All results below come from a machine-learned surrogate that estimates what the named method would give; none is a calculation or measurement. Some random noise has been added.

We consider Mn on La's site next to interstitial Ta in rhombohedral LaAlO3 (R-3c), for which the ML-estimated HSE06 association energy (positive means attraction) for neutral defects is 8.0 eV.
Method: ML-estimated r²SCAN; property: bulk-to-interface segregation energy; structure: Zr₅Ge₃ on Si(111) with a substitutional Zn atom at the interface (remark: an idealized interface); value: -1.19 eV.
Applied to B-terminated Mo₂B(001) covered first with an amount of P equivalent to 1.30 ML and then with In(101) (remark: this method has passed no lab check, and failed one on pairs that react), ML-estimated r2SCAN+rVV10 gives the relaxed separation work as 0.7 J m⁻².
Evaluating the film-substrate work of separation (including relaxation, with the impurity remaining on the surface where it is more stable) for a film of Sn(100) on Ni₂B(101) with F impurities at 1.1e15 cm⁻² at the interface (remark: this method has passed no lab check, and failed one on pairs that react) with ML-estimated r2SCAN+rVV10 gives about 1.59 J m⁻².
ML-estimated HSE06 | the complex formed by an indium-for-cadmium substitution and the tungsten interstitial in cubic cadmium telluride | E_bind (energy released on pairing) for neutral pair from neutral constituents | about 1.0 eV
This section concerns Y on Ge's site next to interstitial vanadium in zinc-blende SiGe (F-43m, an ordered alloy), whose binding energy of the complex for neutral pair from neutral constituents (energy cost of separating the pair) in ML-estimated HSE06 is 2.0 eV.
For a silver interstitial defect paired with a fluorine interstitial defect in InP, the ML-estimated HSE06 binding energy (positive if they attract) (between neutral defects) is 1.0 eV.
[ML-estimated HSE06] The binding energy (positive if they attract) (between neutral defects) for a substitutional Nb impurity paired with a substitutional vanadium impurity in α-Ge is about 1.1 eV.
As for the Ti(0001)/HfC(001) boundary decorated with S at a coverage of 0.40 ML (remark: not checked against measurements), the separation energy per unit area (after relaxation, impurity kept on the side that minimizes the energy) with ML-estimated r²SCAN comes out at 1.3 J m⁻².
System: the Ag/Ge(001) heterointerface hosting a single Si atom replacing Ge (remark: an idealized interface); functional: ML-estimated r²SCAN; solute segregation energy (energy with the dopant at its preferred interface site less that with it in the semiconductor): 0.5 eV.
For a complex of substitutional Cl and substitutional Zr (Cl$_\text{Ge}$–Zr$_\text{Ge}$) in Ge, the ML-estimated HSE06 binding energy (positive if they attract) (between neutral defects) is 2.6 eV.
In the case of Co(0001) in contact with Al-terminated LiAlO₂(101) across an interface containing Zr at a dose of 1.3e15 cm^-2 (remark: not checked against measurements), the impurity-modified work of separation from ML-estimated r²SCAN is 2.0 J m⁻².
Note that the ML-estimated HSE06 binding energy for neutral defects (positive = bound) for B on Si's site next to Cr on Ge's site in zinc-blende SiGe (F-43m, an ordered alloy) is 0.6 eV.
In ML-estimated r²SCAN, the interfacial segregation energy (energy at the preferred interface site, taking the semiconductor interior as zero) associated with S at an interstitial site at an interface site in the a-In₀.₈Nb₀.₂O₁.₇/Si(001) stack (remark: an idealized interface; a learned potential made the glass) is about -3.5 eV.
Result for Cu(111) deposited over C at a coverage of 1/4 ML on MgF₂(110) (remark: not checked against measurements), ML-estimated r²SCAN level, work of adhesion (energy per area to part the interface into relaxed surfaces, leaving the impurity where the energy is lower): 0.4 J m⁻².
Applied to the N–P complex (NO–PSn) in cassiterite (stannic oxide), ML-estimated HSE06 gives the binding energy (positive if they attract) (between neutral defects) as 2.3 eV.
Turning to Au(111) on B-terminated W₂B(001) with H at 0.85 monolayer coverage where the two meet (remark: not checked against measurements), the ML-estimated r²SCAN work of separation after relaxation amounts to 0.7 J m⁻².
